Estimates for ideal, clean interfaces

Crystal; Theory; Remark; Result
Pm-3n Mo3Si(111) on top of P-31m InSiTe3(0001); ML-estimated r2SCAN+rVV10; this method failed a lab check: work of separation; work per unit area to separate the interface into two free surfaces 2.57 J/m2
antifluorite-type Na2O(111)/RuAl(110) interface; ML-estimated r2SCAN+rVV10; this method failed a lab check: a work of adhesion's change between two substrates; reversible work per unit area to separate the interface into two free surfaces 0.59 J/m2